Properties predicted by machine learning for known or invented materials (not simulated directly).

[ML-r2SCAN+rVV10] two-layer Ti2AsSe2 slab (remark: this method failed a lab check): W_sep = 0.373 J m⁻²